# Surrogate-model predictions for materials that may not exist

RaSrAl4O8 in Imm2 by ML-DFT-HSE06 => electronic permittivity 2.83
Ca(SCN)₂ in C2/c, #15 by ML-DFT-HSE06 => electronic permittivity 3.48